Estimated by a model fitted to DFT

Task: estimate the surrogate r2SCAN+rVV10 result for F-43m YNiSb(100) on P42/mnm MgF2(110).
Answer: work of separation 0.8 J/m²

Task: estimate the surrogate r2SCAN+rVV10 result for YCu5 (0001)/PrMg (111).
Answer: work of separation 2.5 J/m²

Q: What does surrogate r2SCAN+rVV10 give for Zr2InN (10-10)/NiSi2 (111)?
A: The work of separation is 1.9 J/m².

Task: estimate the surrogate r2SCAN+rVV10 result for Rh2P (111)/ThRh3 (110).
Answer: work of separation 3.3 J/m²